Within ML-r²SCAN+rVV10 with HSE06 band edges, Pnma YF3(010) on Fm-3m Li2S(110) is found to have a band offset VBM(YF₃) − VBM(Li₂S) of -4.81 eV. Within ML-r2SCAN, a crystalline Ta₃V/amorphous HfO₂ stack, interfacial oxygen 7 nm⁻² (remark: a learned potential made the glass; this method failed a lab check) is found to have an effective work function (EWF) of 4.05 eV. Within ML-r2SCAN, orthorhombic Ba₂TiPb₃O₉ [Fddd, No. 70] is found to have a valence-band hole effective mass of 1.02 m₀. Within ML-r²SCANh, tetragonal Zn₂ZrO₄ [I-42d, No. 122] (remark: without LO-TO splitting) is found to have a top zone-centre optical mode of 703 cm-1.